Machine-learning estimates for possibly hypothetical materials (not first-principles results).

formula  symmetry  functional  transverse sound speed [km/s]
MnAl3Ga  P-6m2, #187  ML-r²SCAN  3.6